These calculated values have been blurred a little, so none is exact

Calculations on an arsenic–carbon defect pair (As_Si–C_O) in α-quartz SiO2 with approximate HSE06 (remark: As_Si–C_O can rearrange into a lower defect; the host may rearrange around As_Si–C_O(+2)) yield a binding energy (positive if they attract) (As_Si(+1) + C_O(+1) → As_Si–C_O(+2)) of 1.03 eV.

With approximate HSE06, we obtain for Zr on In's site next to a vacancy of In in bixbyite In2O3 (Ia-3) (remark: the host may rearrange around Zr_In–v_In(+1)) a binding energy (positive if they attract) (Zr_In(+1) + v_In(0) → Zr_In–v_In(+1)) of 0.73 eV.

Calculations on a fluorine–tin defect pair (F_O–Sn_In) in InGaZnO4 (P2/m) (ordered mixed crystal) with approximate HSE06 yield a binding energy (positive if they attract) (Fermi level at mid-gap) of -0.47 eV.

With approximate HSE06, we obtain for a fluorine–scandium defect pair (F_O–Sc_Hf) in ferroelectric orthorhombic HfO2 a binding energy (positive if they attract) (F_O(-1) + Sc_Hf(-1) → F_O–Sc_Hf(-2)) of 0.51 eV.

Calculations on a fluorine–magnesium defect pair (F_O–Mg_Zn) in B4 ZnO with approximate HSE06 yield a binding energy (positive if they attract) (F_O(+1) + Mg_Zn(0) → F_O–Mg_Zn(+1)) of -0.06 eV.

Calculations on Sc on Ga's site next to interstitial F in wurtzite GaN (P63mc) with approximate HSE06 (remark: Sc_Ga–F_i(+1) can rearrange into a lower defect; Sc_Ga–F_i can rearrange into a lower defect; the host may rearrange around Sc_Ga–F_i(+1); F_i can rearrange into a lower defect) yield a binding energy (positive if they attract) (Sc_Ga(0) + F_i(+1) → Sc_Ga–F_i(+1)) of 0.63 eV.

Calculations on a carbon–hydrogen defect pair (C_Si–H_i) in 4H-SiC (P6_3mc) with approximate HSE06 yield a binding energy (positive if they attract) (C_Si(0) + H_i(+1) → C_Si–H_i(+1)) of 1.83 eV.

Calculations on a tungsten–vacancy defect pair (W_Mo–Va_Mo) in molybdenite (MoS2) (P6_3/mmc) with approximate HSE06 yield a binding energy (positive if they attract) (W_Mo(0) + v_Mo(-2) → W_Mo–v_Mo(-2)) of 0.55 eV.

Calculations on a hafnium–hydrogen defect pair (Hf_La–H_i) in hexagonal La2O3 with approximate HSE06 (remark: a level of Hf_La–H_i(-1) may be missing; a level of Hf_La(0) may be missing) yield a binding energy (positive if they attract) (Hf_La(0) + H_i(-1) → Hf_La–H_i(-1)) of 0.49 eV.

With approximate HSE06, we obtain for a carbon–lithium defect pair (C_O–Li_i) in monoclinic Ga2O3 a binding energy (positive if they attract) (Fermi level at mid-gap) of -0.7 eV.

With approximate HSE06, we obtain for a zinc–vacancy defect pair (Zn_Al–Va_O) in corundum (Al2O3) a binding energy (positive if they attract) (Zn_Al(0) + v_O(+2) → Zn_Al–v_O(+2)) of 0.54 eV.

With approximate HSE06, we obtain for a silicon–vacancy defect pair (Si_Hf–Va_O) in zircon-type HfSiO4 a binding energy (positive if they attract) (between neutral defects) of 0.3 eV.

Calculations on an yttrium–zinc defect pair (Y_Al–Zn_Al) in wurtzite AlN with approximate HSE06 yield a binding energy (positive if they attract) (Y_Al(0) + Zn_Al(0) → Y_Al–Zn_Al(0)) of 0.01 eV.

Calculations on a bismuth–antimony defect pair (Bi_Si–Sb_Si) in diamond cubic Si (Fd-3m) with approximate HSE06 yield a binding energy (positive if they attract) (Bi_Si(+1) + Sb_Si(+1) → Bi_Si–Sb_Si(+2)) of -0.26 eV.

With approximate HSE06, we obtain for an oxygen–zirconium divacancy (Va_O–Va_Zr) in monoclinic ZrO2 (remark: the host may rearrange around v_O–v_Zr(+1); the host may rearrange around v_Zr(-1); v_Zr can rearrange into a lower defect) a binding energy (positive if they attract) (v_O(+2) + v_Zr(-1) → v_O–v_Zr(+1)) of 2.47 eV.

With approximate HSE06, we obtain for La on Zr's site next to Si on Hf's site in HfZrO4 (Pc) (an ordered alloy) (remark: the host may rearrange around La_Zr–Si_Hf(+1)) a binding energy (positive if they attract) (La_Zr(0) + Si_Hf(+1) → La_Zr–Si_Hf(+1)) of 0.71 eV.

Calculations on a carbon–vacancy defect pair (C_As–Va_B) in cubic BAs with approximate HSE06 yield a binding energy (positive if they attract) (C_As(-1) + v_B(0) → C_As–v_B(-1)) of 0.19 eV.

With approximate HSE06, we obtain for a nitrogen–vacancy defect pair (N_O–Va_La) in rhombohedral perovskite LaAlO3 a binding energy (positive if they attract) (N_O(+3) + v_La(0) → N_O–v_La(+3)) of 4.56 eV.

With approximate HSE06, we obtain for an indium–potassium defect pair (In_Sn–K_Sn) in α-SnO (P4/nmm) a binding energy (positive if they attract) (In_Sn(-1) + K_Sn(-1) + 2 h⁺ → In_Sn–K_Sn(0)) of 0.04 eV.

Calculations on a lanthanum–nitrogen defect pair (La_Zr–N_O) in ZrSiO4 (I4_1/amd) with approximate HSE06 yield a binding energy (positive if they attract) (La_Zr(-1) + N_O(-1) → La_Zr–N_O(-2)) of -0.68 eV.

With approximate HSE06, we obtain for a germanium–vacancy defect pair (Ge_Y–Va_Y) in cubic Y2O3 (Ia-3) (remark: the host may rearrange around Ge_Y–v_Y(+1)) a binding energy (positive if they attract) (Ge_Y(+1) + v_Y(0) → Ge_Y–v_Y(+1)) of 1.47 eV.

Calculations on an aluminum–hafnium defect pair (Al_Ge–Hf_Ge) in α-quartz GeO2 (P3_121) with approximate HSE06 (remark: the host may rearrange around Al_Ge–Hf_Ge(+1)) yield a binding energy (positive if they attract) (Al_Ge(+1) + Hf_Ge(0) → Al_Ge–Hf_Ge(+1)) of 0.05 eV.

With approximate HSE06, we obtain for Al on Ti's site next to La on Sr's site in tetragonal SrTiO3 (I4/mcm) (remark: sensitive to the host's soft mode; the perfect host can distort, which the reference lacks) a binding energy (positive if they attract) (between neutral defects) of 2.72 eV.

Calculations on Se on P's site next to Se on P's site in zinc-blende InP (F-43m) with approximate HSE06 yield a binding energy (positive if they attract) (Fermi level at mid-gap) of -0.22 eV.